A fitted model's guesses (not simulated directly):

With ML-r2SCAN+rVV10 and r2SCAN, we obtain for AuInSe2 (P4_2/m) a h⁺ polaron binding energy of 20 meV. Calculations on AlCu12Pd3PtW2 (P-6m2) with ML-r²SCAN yield a DOS at the Fermi level of 0.40 per eV per atom.